Estimates for ideal, clean interfaces

At the ML-estimated r2SCAN+rVV10 level, copper germanium telluride (121) (Imm2)/aluminum antimonide (110) (F-43m) (remark: this method failed a lab check: work of separation) shows a W_sep of 0.8 J m⁻². According to ML-estimated r2SCAN+rVV10, trinickel phosphide (110) (I-4)/TaRu (101) (P4/mmm) has a W_sep of 3.9 J m⁻². At the ML-estimated r2SCAN+rVV10 level, Ru5Si3 (100) (Pbam)/gold (110) (Fm-3m) shows a W_sep of 3 J m⁻². According to ML-estimated r2SCAN+rVV10, iron platinum (101) (P4/mmm)/ditungsten carbide (010) (Pbcn) has a W_sep of 4.4 J m⁻². According to ML-estimated r2SCAN+rVV10, Pm-3m PrCd(100) on Pa-3 RuS2(100) (remark: this method failed a lab check: work of separation) has a W_sep of 3.6 J m⁻². According to ML-estimated r2SCAN+rVV10, cobalt monosilicide (100) (P213)/BaZrN2 (001) (P4/nmm) (remark: this method failed a lab check: work of separation) has a W_sep of 1.9 J m⁻². According to ML-estimated r2SCAN+rVV10, tantalum (100) (Im-3m)/SrNb4O6 (001) (P4/mmm) has a W_sep of 2.2 J m⁻². According to ML-estimated r2SCAN+rVV10, manganese phosphorus trisulfide (001) (C2/m)/copper(I) iodide (110) (F-43m) has a W_sep of 0.2 J m⁻². According to ML-estimated r2SCAN+rVV10, I4/mmm TiH2(101) on Pm-3m ScAl3(100) has a W_sep of 2 J m⁻². At the ML-estimated r2SCAN+rVV10 level, Nb3Si2 (100) (P4/mbm)/HoTl (100) (Pm-3m) shows a W_sep of 3.4 J m⁻². According to ML-estimated r2SCAN+rVV10, ruthenium (0001) (P63/mmc)/LaRu2 (111) (Fd-3m) has a W_sep of 3.3 J m⁻². According to ML-estimated r2SCAN+rVV10, Fm-3m Rb2Se(111) on R-3m MgB9N(0001) has a W_sep of 0.8 J m⁻². According to ML-estimated r2SCAN+rVV10, trinickel diselenide (10-11) (R32)/cadmium selenide (110) (F-43m) (remark: this method failed a lab check: work of separation) has a W_sep of 0.7 J m⁻². According to ML-estimated r2SCAN+rVV10, the calcium (111)/niobium disilicide (0001) interface (remark: this method has passed no lab check, and failed one on pairs that react) has a W_sep of 2.3 J m⁻². At the ML-estimated r2SCAN+rVV10 level, tantalum nitride (11-20) (P-6m2)/rhodium monotelluride (10-11) (P63/mmc) shows a W_sep of 2.8 J m⁻². According to ML-estimated r2SCAN+rVV10, lanthanum (0001) (P63/mmc)/Ti2Se (100) (Pnnm) has a W_sep of 2.3 J m⁻². At the ML-estimated r2SCAN+rVV10 level, Pm-3m KMgF3(110) on Cmc21 Bi2SiO5(110) shows a W_sep of 0.7 J m⁻². According to ML-estimated r2SCAN+rVV10, Cmcm YSi(010) on Pnnm Pd2B(101) has a W_sep of 2.9 J m⁻². At the ML-estimated r2SCAN+rVV10 level, P6/mmm NbAu2(10-10) on Fd-3m Si(110) (remark: this method failed a lab check: work of separation) shows a W_sep of 3.5 J m⁻². At the ML-estimated r2SCAN+rVV10 level, tantalum diarsenide (20-1) (C2/m)/zirconium (10-11) (P63/mmc) shows a W_sep of 3.7 J m⁻². At the ML-estimated r2SCAN+rVV10 level, YMg (110) (Pm-3m)/trichromium silicide (110) (Pm-3n) shows a W_sep of 3.2 J m⁻². At the ML-estimated r2SCAN+rVV10 level, silicon carbide (100) (F-43m)/germanium dioxide (100) (P42/mnm) shows a W_sep of 4.1 J m⁻². According to ML-estimated r2SCAN+rVV10, gold (110) (Fm-3m)/Ta3B2 (110) (P4/mbm) has a W_sep of 3.9 J m⁻². At the ML-estimated r2SCAN+rVV10 level, niobium-tin (110) (Pm-3n)/silver (110) (Fm-3m) shows a W_sep of 2.9 J m⁻². According to ML-estimated r2SCAN+rVV10, Pnma Sb2S3(100) on Fm-3m SnTe(110) has a W_sep of 0.3 J m⁻². According to ML-estimated r2SCAN+rVV10, Zr5Si3 (10-10) (P63/mcm)/copper indium sulfide (110) (I-42d) (remark: this method failed a lab check: work of separation) has a W_sep of 2.8 J m⁻². At the ML-estimated r2SCAN+rVV10 level, the gallium (010)/ditantalum silicide (112) interface (remark: this method has passed no lab check, and failed one on pairs that react) shows a W_sep of 2.9 J m⁻². At the ML-estimated r2SCAN+rVV10 level, erbium (0001) (P63/mmc)/copper zinc silicon sulfide (010) (Pmn21) (remark: this method failed a lab check: work of separation) shows a W_sep of 2 J m⁻². According to ML-estimated r2SCAN+rVV10, Fd-3m LaMg2(110) on Fd-3m YIr2(110) has a W_sep of 3.7 J m⁻². According to ML-estimated r2SCAN+rVV10, TiGa3 (001) (I4/mmm)/tin (101) (I41/amd) has a W_sep of 1.8 J m⁻². According to ML-estimated r2SCAN+rVV10, Pm-3n Mo3Si(110) on I4/mmm Sr2TiO4(110) (remark: this method failed a lab check: work of separation) has a W_sep of 1.9 J m⁻². According to ML-estimated r2SCAN+rVV10, LaPt2 (111) (Fd-3m)/osmium (10-11) (P63/mmc) has a W_sep of 4 J m⁻².